Machine-learning estimates for possibly hypothetical materials (not simulated directly).

Mg<sub>3</sub>SiO (C2/c)
functional: ML-r2SCAN+rVV10
shear modulus: 42 GPa